Estimates from a network trained on simulations for known or invented materials (not calculations):

## triclinic SrSn₃F₁₂ (P1̄)
ML-HSE06 results
estimated energy band gap: 4.88 eV